Surrogate-model predictions

{"formula": "zinc-blende SiC", "case": "Cl at the C position next to a vacancy on the Si sublattice", "xc": "ML-HSE06", "binding energy (positive if they attract) (between neutral defects) [eV]": 5.89}
{"formula": "HfO2", "sg": "Pca21", "case": "Br at the O position next to Zr at the Hf position", "xc": "ML-estimated HSE06", "binding energy (positive if they attract) (between neutral defects) [eV]": 0.29}
{"formula": "wurtzite GaN", "sg": "P63mc", "case": "interstitial Li next to interstitial N", "xc": "estimated HSE06", "remark": "shallow levels aren't counted", "transition level above valence band (+2/+1) [eV]": 1.11}
{"formula": "monoclinic ZrO2", "sg": "P21/c", "case": "N on O's site next to S on O's site", "xc": "ML-estimated HSE06", "remark": "shallow levels aren't counted", "transition level above valence band (+7/+5) [eV]": 0.97}
{"formula": "θ-Al2O3", "sg": "C2/m", "case": "Cr_{i} migration, 1+ charge state", "xc": "estimated r2SCAN", "migration barrier [eV]": 0.4}
{"formula": "diamond cubic Si", "sg": "Fd-3m", "case": "N on Si's site next to O on Si's site", "xc": "ML-HSE06", "binding energy (positive if they attract) (N_Si(0) + O_Si(+1) → N_Si–O_Si(+1)) [eV]": 3}
{"formula": "tetragonal GeO2", "case": "Al at the Ge position next to a F interstitial", "xc": "estimated HSE06", "remark": "shallow levels aren't counted", "transition level above valence band (+1/0) [eV]": 0.12}
{"formula": "wurtzite AlN", "sg": "P63mc", "case": "Mn on Al's site next to S on N's site", "xc": "ML-HSE06", "binding energy (positive if they attract) (Fermi level at mid-gap) [eV]": 1.03}
{"formula": "beta-Si3N4", "sg": "P63/m", "case": "B on Si's site next to C on Si's site", "xc": "ML-estimated HSE06", "remark": "shallow levels aren't counted", "transition level above valence band (0/-1) [eV]": 1.65}
{"formula": "C", "sg": "Fd-3m", "case": "S on a lattice site next to a vanadium interstitial", "xc": "estimated HSE06", "binding energy (positive if they attract) (S_C(0) + vanadium_i(0) → S_C–vanadium_i(0)) [eV]": 3.15}
{"formula": "α-quartz SiO2", "sg": "P3221", "case": "Ca at the Si position next to P at the Si position", "xc": "ML-HSE06", "binding energy (positive if they attract) (between neutral defects) [eV]": 5.99}